Estimated by a model fitted to DFT

With ML-estimated r2SCAN+rVV10, we obtain for zirconium(10-11) grown on Sc₃InN(110) a work of separation of 2.61 J/m².

Calculations on trititanium aluminide (0001) grown on gold(100) with ML-estimated r2SCAN+rVV10 yield a work of separation of 3.97 J/m².

Calculations on RuAl₂(001) grown on platinum tetrafluoride (100) with ML-estimated r2SCAN+rVV10 yield a work of separation of 4.22 J/m².

With ML-estimated r2SCAN+rVV10, we obtain for A15 tungsten(110) grown on gadolinium titanate (110) (remark: this method failed a lab check: work of separation) a work of separation of 1.99 J/m².

With ML-estimated r2SCAN+rVV10, we obtain for rhodium(001) on tungsten disilicide (110) (remark: this method has passed no lab check, and failed one on pairs that react) a work of separation of 5.27 J/m².

With ML-estimated r2SCAN+rVV10, we obtain for gold(110) grown on tungsten diphosphide (010) a work of separation of 1.7 J/m².

With ML-estimated r2SCAN+rVV10, we obtain for molybdenum phosphide (10-10) grown on titanium monoselenide (10-10) a work of separation of 1.17 J/m².

With ML-estimated r2SCAN+rVV10, we obtain for gadolinium aluminate (001) grown on lutetium stannate (110) a work of separation of 1.43 J/m².

With ML-estimated r2SCAN+rVV10, we obtain for zinc(0001) grown on Sr₂Sn(100) (remark: this method failed a lab check: work of separation) a work of separation of 1.08 J/m².

Calculations on Sr₄As₂O(101) grown on silica(101) (P4₁2₁2) with ML-estimated r2SCAN+rVV10 yield a work of separation of 2.55 J/m².

Calculations on tetrapalladium sulfide (110) grown on sodium magnesium fluoride (001) with ML-estimated r2SCAN+rVV10 (remark: this method failed a lab check: work of separation) yield a work of separation of 0.69 J/m².

With ML-estimated r2SCAN+rVV10, we obtain for germanium(111) grown on potassium iodide (100) a work of separation of 0.35 J/m².